# Output of a DFT surrogate for real and hypothetical materials

C21Cd12 (R3c); ML-r²SCAN+rVV10; C33 130 GPa
Zn4AgPd2Si3 (P-4m2, #115); ML-r2SCAN; C33 160 GPa
MgAlW(PO4)3 (R3c); ML-r²SCAN+U; C33 200 GPa
YHo2Ir2 (I4/mmm); ML-r2SCAN; C33 148 GPa
Er2GeS (R-3m, #166); ML-r2SCAN; C33 142 GPa
CaHfP2O8 (C2/m, #12); ML-r2SCAN; C33 121 GPa
CeGeF7 (P2_1, #4); ML-r²SCAN+U; C33 81 GPa
Al2BaSb2 (P6_3/mmc, #194); ML-r²SCAN+rVV10; C33 83 GPa
Sr2Cu2O3 (P31m); ML-r2SCAN; C33 101 GPa
Li14H10N2O4PtS4 (P-1); ML-r²SCAN+rVV10; C33 63 GPa
YBiO3 (R-3); ML-r2SCAN; C33 82 GPa
Mn10Li14Ge3O32 (I4/m, #87); ML-r²SCAN+U; C33 266 GPa
SrLiPO4 (P6_3, #173); ML-r2SCAN; C33 140 GPa
SrMg(CO3)2 (R-3); ML-r2SCAN; C33 94 GPa
ScLaBa2Te5 (Cmc2_1, #36); ML-r²SCAN+rVV10; C33 47 GPa
Mn7P6O24 (P-1, #2); ML-r²SCAN+U; C33 127 GPa
HfIn2CaN4 (I-42m, #121); ML-r2SCAN; C33 131 GPa
PdSn4Se3 (Pm); ML-r²SCAN+rVV10; C33 70 GPa
Sr3NiN3 (Cmcm); ML-r2SCAN; C33 147 GPa
Pt3NiZnO8 (R-3m, #166); ML-r²SCAN+U; C33 99 GPa
AlNiSi2P4 (R-3m, #166); ML-r2SCAN; C33 175 GPa
hexagonal perovskite Ta4Ba5O15; ML-r2SCAN; C33 220 GPa
GaZn2Pt3Zr3 (Ima2, #46); ML-r2SCAN; C33 229 GPa
IrSn2Ge3 (R-3m, #166); ML-r2SCAN; C33 159 GPa